Output of a DFT surrogate for known or invented materials (not simulated directly)

[ML-r2SCAN] NaUO2(BO3) in P21/c, absolute temperature 300 K: κ_L along c = 1.77 W m-1 K-1
[ML-r2SCAN+rVV10 shifted to the HSE06 gap] ZnCd3In14Hg7Te32 in Pmm2: real part of the refractive index for E ∥ c at 589 nm = 3.65
[ML-HSE06] Zn4SeS3 in R3m, Li on Zn's site (remark: further charges may be stable): (-/0) thermodynamic transition level below the conduction band edge = 2.61 eV
[ML-r2SCAN+rVV10] Rb2SiS4 (010) surface in C2/m: occupied surface-state level above the bulk VBM = 0.240 eV
[ML-r2SCAN shifted to the HSE06 gap] TlSr4Si4N8F in P4nc: direct absorption coefficient at 589 nm = 0.0 per μm
[ML-r2SCAN shifted to the HSE06 gap] Cs2F13 in P-1: ideal solar conversion efficiency of a 0.5 micron thick PV cell without phonon-assisted absorption = 1.2 %
[ML-r2SCAN] Sc5RuIn2 in Pbam: electronic density of states at the Fermi level N(E_F) = 0.66 per eV per atom
[ML-r2SCAN] ZnCdO2 in R-3m: electron Fröhlich parameter α_e = 0.87
[ML-r2SCAN+rVV10 with HSE06 band edges] Al2Ge4O11 in P-1, point defect V_O, at the allowed chemical potentials that minimize its formation energy (remark: further charges may be stable): energy of formation for net charge +2 with the electron chemical potential at the VBM = -2.73 eV
[ML-r2SCAN] Ba2NbO3N in Immm: modulus of elasticity = 159 GPa
[ML-r2SCAN shifted to the HSE06 gap] BaGaF5 in P212121: absorption threshold for vertical transitions at α = 1 μm⁻¹ = 8.78 eV
[ML-r2SCAN] ZrInPb in I41/amd: R(550 nm) = 55.3 %
[ML-r2SCAN] V12Rh60B in P-31m: modulus of elasticity = 383 GPa
[ML-r2SCAN+rVV10 shifted to the HSE06 gap] Ba3MgS4 in Cmmm: ideal solar conversion efficiency of a 0.5 micron thick PV cell without phonon-assisted absorption = 3.1 %
[ML-r2SCAN] GaRu2O6 in P21/c: energetic preference for ferromagnetism over the lowest-lying alternative ordering = -89 meV per magnetic atom
[ML-r2SCAN] Zr3Ti4Co4CuNi4 in P1: CIELAB lightness = 77.8
[ML-r2SCAN+rVV10] C5H4N4S in Ibam, at 300 K: heat-capacity-weighted anharmonic phonon linewidth as a percentage of frequency = 4.47
[ML-r2SCAN and r2SCAN+rVV10] Cs4CdBiSbI12 in C2/c: ε_ionic = 6.6
[ML-r2SCAN + SOC] Ac2Ga4Ni2O11 in Fd-3m: conduction band spin splitting parameter α_c = 0.0000 eV Å
[ML-r2SCAN] YInO2Te in Cmc21: effective mass of the electron polaron = 0.58 m_e
[ML-r2SCAN] Zn3Co2GeIr2 in I4/mmm: Debye temperature = 365 K
[ML-r2SCAN] CaPb(BO3)2 in C2/c: n-type DOS effective mass = 0.92 m_e
[ML-r2SCAN shifted to the HSE06 gap] RaCa5O6 in C2/m: long-wavelength birefringence = 0.0083
[ML-r2SCAN] Mg14CuIn in P4/mmm: energy of the lowest plasmon mode = 11.1 eV
[ML-r2SCAN] DyCo3Cr4O12 in Im-3 (remark: 4f moments left out): energetic preference for ferromagnetism over the lowest-lying alternative ordering = -51 meV per magnetic atom
[ML-r2SCAN+rVV10 with HSE06 band edges] ZrSe3 in P21/m, Br on Se's site, in the growth that favours it most (remark: further charges may be stable): energy of formation for net charge -1 with the electron chemical potential at the VBM = 2.31 eV
[ML-r2SCAN] DyRu2As2 in I4/mmm: elastic tensor component C11 = 271 GPa
[ML-r2SCAN] La10Si3Ir2Ru4Au3 in Pmmm: electronic density of states at the Fermi level N(E_F) = 0.557 per eV per atom
[ML-HSE06] γ-nickel(II) orthosilicate: electronic polarizability = 7.5 Å³ per formula unit
[ML-r2SCAN] CsTlHg6H9I7 in R3: vib. free energy (100 K) = 69.4 meV atom⁻¹
[ML-r2SCAN+rVV10 shifted to the HSE06 gap] Ba2CaP2 in Cm: real part of the refractive index for E ∥ c at 589 nm = 3.26
[ML-HSE06] Sr3Zn3Sn3P4O22 in C2/m: mass per unit volume = 4.75 g/cm3